Estimated by a model fitted to DFT

Q: What does ML-estimated r2SCAN+rVV10 give for FePt (101) (P4/mmm) on ScGe2 (001) (Cmcm)?
A: The interfacial work of separation is 2.89 J/m².

Task: estimate the ML-estimated r2SCAN+rVV10 result for RuSi (100) (P213) on TiS3 (10-1) (P21/m).
Answer: interfacial work of separation 1.56 J/m²

Task: estimate the ML-estimated r2SCAN+rVV10 result for SrO (100) (Fm-3m) on Te (10-10) (P3121).
Answer: interfacial work of separation 0.43 J/m²

Task: estimate the ML-estimated r2SCAN+rVV10 result for Pm-3m BaNbO3(100) on C2/m AlNbO4(20-1) (remark: this method failed a lab check: work of separation).
Answer: interfacial work of separation 0.84 J/m²

Q: What does ML-estimated r2SCAN+rVV10 give for Cmcm Nb2B3(010) on Pm-3m HfRu(110)?
A: The interfacial work of separation is 4.49 J/m².

Q: What does ML-estimated r2SCAN+rVV10 give for Ta2C (0001) (P-3m1) on SrCN2 (11-20) (R-3m) (remark: this method failed a lab check: work of separation)?
A: The interfacial work of separation is 1.18 J/m².

Task: estimate the ML-estimated r2SCAN+rVV10 result for V (100) (Im-3m) on Cr (111) (Im-3m).
Answer: interfacial work of separation 4.09 J/m²

Task: estimate the ML-estimated r2SCAN+rVV10 result for SiO2 (10-10) (P3221) on TlBr (110) (Pm-3m).
Answer: interfacial work of separation 1.46 J/m²

Q: What does ML-estimated r2SCAN+rVV10 give for AgTaF6 (001) (P42/mcm) on Na2HgO2 (110) (I4/mmm)?
A: The interfacial work of separation is 0.61 J/m².

Task: estimate the ML-estimated r2SCAN+rVV10 result for P63/mmc AlTi4N3(0001) on I-42m Zr3GeO8(103) (remark: this method failed a lab check: work of separation).
Answer: interfacial work of separation 3.97 J/m²

Task: estimate the ML-estimated r2SCAN+rVV10 result for Ni2Si (001) (Pnma) on Na2Te (111) (Fm-3m) (remark: this method failed a lab check: work of separation).
Answer: interfacial work of separation 0.78 J/m²

Q: What does ML-estimated r2SCAN+rVV10 give for BaSnO3 (100) (Pm-3m) on BaZnOS (010) (Cmcm)?
A: The interfacial work of separation is 0.8 J/m².

Q: What does ML-estimated r2SCAN+rVV10 give for a film of NiAl (110) on Sn-terminated CaSnO3 (010) (remark: this method failed a lab check: a work of adhesion's change between two substrates)?
A: The interfacial work of separation is 2.23 J/m².

Q: What does ML-estimated r2SCAN+rVV10 give for PrH2 (111) (Fm-3m) on RhTe (10-11) (P63/mmc)?
A: The interfacial work of separation is 2.12 J/m².

Q: What does ML-estimated r2SCAN+rVV10 give for I4/mmm MoSi2(001) on Fd-3m Ge(110) (remark: this method failed a lab check: work of separation)?
A: The interfacial work of separation is 1.94 J/m².

Q: What does ML-estimated r2SCAN+rVV10 give for AgYTe2 (001) (P-421m) on Sr4As2O (001) (I4/mmm)?
A: The interfacial work of separation is 0.67 J/m².